The ML-estimated longitudinal acoustic velocity of YZn3As3 lies near 4.79 km·s⁻¹.